Estimates from a network trained on simulations for possibly hypothetical materials:

O-terminated diamond (111) with a TiSi overlayer; ML-r²SCAN; specific interfacial energy -5.18 J/m2
AlN (0001̄) with a LaZn₄ overlayer; ML-r²SCAN; specific interfacial energy 1.61 J/m2
ErAs on 4H-SiC(0001); ML-r²SCAN; specific interfacial energy 2.15 J/m2
Tl on ZnO(10-10); ML-r²SCAN; specific interfacial energy 0.91 J/m2
ZnS (110) with a Hf₂Ni overlayer; ML-r²SCAN; specific interfacial energy -0.28 J/m2
4H-SiC (0001̄) with a Mo₃Si overlayer; ML-r²SCAN; specific interfacial energy 2.21 J/m2
Cd₂SeTe (110) with a FePt overlayer; ML-r²SCAN; specific interfacial energy 1.47 J/m2
InP (001) with a Mg₂Cu overlayer; ML-r²SCAN; specific interfacial energy 0.06 J/m2
Re3B on SiGe(001); ML-r²SCAN; specific interfacial energy 1.55 J/m2
InAlP₂ (110) with a NbGa₃ overlayer; ML-r²SCAN; specific interfacial energy 1.09 J/m2
InGaAs₂ (110) with a PdCu₃ overlayer; ML-r²SCAN; specific interfacial energy 0.65 J/m2
CdTe (110) with a TiOs overlayer; ML-r²SCAN; specific interfacial energy 1.24 J/m2